Surrogate-model predictions

Calculations on cubic HfRu(110)/orthorhombic MoGe2(001) with ML-predicted r2SCAN+rVV10 yield a work per unit area to separate the interface into two free surfaces of 3.8 J/m2.
Calculations on face-centered cubic Rh(100)/CaF2-type NiSi2(111) with ML-predicted r2SCAN+rVV10 yield a work per unit area to separate the interface into two free surfaces of 4.63 J/m2.
With ML-predicted r2SCAN+rVV10, we obtain for P4/mmm MnPt(001) on P42/n Zr3Ge(100) a work per unit area to separate the interface into two free surfaces of 3.66 J/m2.
With ML-predicted r2SCAN+rVV10, we obtain for hexagonal Dy(0001)/tetragonal Pt2Si(112) a work per unit area to separate the interface into two free surfaces of 4.18 J/m2.
With ML-predicted r2SCAN+rVV10, we obtain for cubic ScNiBi(110)/cubic PbS(110) a work per unit area to separate the interface into two free surfaces of 1.83 J/m2.
With ML-predicted r2SCAN+rVV10, we obtain for P63/mmc NiSb(0001) on Immm Nb3B4(001) a work per unit area to separate the interface into two free surfaces of 4.93 J/m2.
With ML-predicted r2SCAN+rVV10, we obtain for tetragonal MnO2(100)/cubic BeS(110) a work per unit area to separate the interface into two free surfaces of 0.77 J/m2.
With ML-predicted r2SCAN+rVV10, we obtain for tetragonal Ta2Se(001)/rhombohedral KPrO2(10-14) (remark: this method failed a lab check: work of separation) a work per unit area to separate the interface into two free surfaces of 0.42 J/m2.
With ML-predicted r2SCAN+rVV10, we obtain for α-SrBr2(110)/rhombohedral KDyS2(0001) a work per unit area to separate the interface into two free surfaces of 0.53 J/m2.
Calculations on Pm-3m KMgF3(110) on Amm2 KNbO3(100) with ML-predicted r2SCAN+rVV10 yield a work per unit area to separate the interface into two free surfaces of 0.48 J/m2.
Calculations on tetragonal MoSi2(001)/cubic ScPtSb(100) with ML-predicted r2SCAN+rVV10 (remark: this method failed a lab check: work of separation) yield a work per unit area to separate the interface into two free surfaces of 2.44 J/m2.
With ML-predicted r2SCAN+rVV10, we obtain for hexagonal Cd(0001)/cubic Sc3InN(100) a work per unit area to separate the interface into two free surfaces of 1.65 J/m2.
With ML-predicted r2SCAN+rVV10, we obtain for AgMg(110) on TiO2-ended BaTiO3(001) (cubic perovskite structure) (remark: this method failed a lab check: a work of adhesion's change between two substrates) a reversible work per unit area to separate the interface into two free surfaces of 1.53 J/m2.
With ML-predicted r2SCAN+rVV10, we obtain for cubic SiGe(110)/cubic ErAuSn(110) a work per unit area to separate the interface into two free surfaces of 2.13 J/m2.
With ML-predicted r2SCAN+rVV10, we obtain for orthorhombic LaRh(001)/hexagonal Sr(10-11) a work per unit area to separate the interface into two free surfaces of 1.34 J/m2.
With ML-predicted r2SCAN+rVV10, we obtain for orthorhombic AlTaO4(010)/cubic PbTe(100) a work per unit area to separate the interface into two free surfaces of 0.74 J/m2.
Calculations on TiO2(100) [P42/mnm]/chalcopyrite AgAlTe2(110) with ML-predicted r2SCAN+rVV10 yield a work per unit area to separate the interface into two free surfaces of 0.7 J/m2.
With ML-predicted r2SCAN+rVV10, we obtain for tetragonal MnF2(100)/rhombohedral AlF3(0001) a work per unit area to separate the interface into two free surfaces of 1 J/m2.
With ML-predicted r2SCAN+rVV10, we obtain for orthorhombic ZrSi(010)/tetragonal V3B2(100) a work per unit area to separate the interface into two free surfaces of 4.18 J/m2.
Calculations on tetragonal NbTe4(100)/cubic CaSe(100) with ML-predicted r2SCAN+rVV10 (remark: this method failed a lab check: work of separation) yield a work per unit area to separate the interface into two free surfaces of 0.31 J/m2.
With ML-predicted r2SCAN+rVV10, we obtain for hexagonal Zr3Al3C5(0001)/hexagonal Mo2GaC(10-10) a work per unit area to separate the interface into two free surfaces of 2.04 J/m2.
Calculations on FeSi-type PdGa(100)/tetragonal Hf5Te4(100) with ML-predicted r2SCAN+rVV10 yield a work per unit area to separate the interface into two free surfaces of 0.98 J/m2.
With ML-predicted r2SCAN+rVV10, we obtain for Fm-3m ScSb(100) on P-4m2 CdZnTe2(001) [zincblende (100)] (remark: this method failed a lab check: work of separation) a work per unit area to separate the interface into two free surfaces of 0.47 J/m2.
Calculations on P4/mmm MnPt(101) on Cmcm NbB(010) with ML-predicted r2SCAN+rVV10 yield a work per unit area to separate the interface into two free surfaces of 4.01 J/m2.
Calculations on cubic CuI(110)/eulytine-type Bi4Ge3O12(110) with ML-predicted r2SCAN+rVV10 yield a work per unit area to separate the interface into two free surfaces of 0.42 J/m2.
Calculations on hexagonal Ru7B3(0001)/orthorhombic YSi(010) with ML-predicted r2SCAN+rVV10 yield a work per unit area to separate the interface into two free surfaces of 3.37 J/m2.
Calculations on cubic FeNi3(111)/trigonal Ta2C(0001) with ML-predicted r2SCAN+rVV10 yield a work per unit area to separate the interface into two free surfaces of 5.34 J/m2.
With ML-predicted r2SCAN+rVV10, we obtain for P4/mmm CuAu(101) on Pm-3m FeNi3(100) a work per unit area to separate the interface into two free surfaces of 3.41 J/m2.
Calculations on CrB-type NbB(010) with a CuPd(110) overlayer with ML-predicted r2SCAN+rVV10 (remark: this method has passed no lab check, and failed one on pairs that react) yield a reversible work per unit area to separate the interface into two free surfaces of 4.16 J/m2.
Calculations on tetragonal Mo5Ge3(100)/TiSi2(010) [Cmcm] with ML-predicted r2SCAN+rVV10 yield a work per unit area to separate the interface into two free surfaces of 3.24 J/m2.
With ML-predicted r2SCAN+rVV10, we obtain for face-centered cubic Au(111)/scheelite-type SrZnF4(101) (remark: this method failed a lab check: work of separation) a work per unit area to separate the interface into two free surfaces of 0.58 J/m2.
With ML-predicted r2SCAN+rVV10, we obtain for P63/mmc Cr2AlC(10-10) on Fm-3m TiC(100) a work per unit area to separate the interface into two free surfaces of 1.81 J/m2.